Surrogate-model predictions

According to ML-estimated r²SCAN+rVV10, the PtIn₂(111)/Ru₇B₃(10-10) interface has a work of separation of 2.87 J/m².

According to ML-estimated r²SCAN+rVV10, the Pb(001)/rutile-type SiO₂(110) interface (remark: this method failed a lab check: a work of adhesion's change between two substrates) has a work of separation of 0.5 J/m².

According to ML-estimated r²SCAN+rVV10, the TiSb₂(110)/FeCo(110) interface has a work of separation of 3.07 J/m².

According to ML-estimated r²SCAN+rVV10, the SrTl(111)/Fe₃Al(100) interface has a work of separation of 1.93 J/m².